Learned estimates of DFT results for materials that may not exist (not first-principles results)

SnBa3O5 (P4/ncc) by ML-DFT (r2SCAN) → ε_inf 3.7
Ca12Ge10B4O37 (P21/c) by ML-r2SCAN and HSE06 → ε_inf 3.1
In3NbO7 (P21) by ML-hybrid DFT (HSE06) → ε_inf 4.5
Mo9Hf4Ce3Cs6O44 (C2/c) by ML-DFT (r2SCAN) → high-frequency dielectric constant ε∞ (r2SCAN) 3.5
InScSr2S5 (Cmc21) by ML-r2SCAN and r2SCAN+rVV10 → ε_inf 5.6
Cu4Lu3Y9O20 (R-3m) by ML-DFT (r2SCAN) → high-frequency dielectric constant ε∞ (r2SCAN) 4.2
K5SiO4(OH) (C2/m) by ML-DFT (r2SCAN) → high-frequency dielectric constant ε∞ (r2SCAN) 2.4
Zn2Gd2O5 (I-42d) by ML-hybrid DFT (HSE06) → ε_inf 4.0
SnOSe (P4/nmm) by ML-DFT (r2SCAN) → ε_inf 7.7
LiPSe3 (C2/m) by ML-hybrid DFT (HSE06) → ε_inf 5.9
Pd2MnMgF8 (P1) by ML-hybrid DFT (HSE06) → ε_inf 3.0
NaCs2SbF6 (Fm-3m) by ML-r2SCAN+U and HSE06 → ε_inf 2.4
Bi4ThLaLi6 (P-42c) by ML-r2SCAN and r2SCAN+rVV10 → ε_inf 15
Mg2Ag3F7 (I4/mmm) by ML-hybrid DFT (HSE06) → ε_inf 2.6
Sr14Li12Ga7CuS31 (Cmc21) by ML-r2SCAN and r2SCAN+rVV10 → ε_inf 4.7
TaTiAsO6 (Cc) by ML-r2SCANh → ε_inf 4.8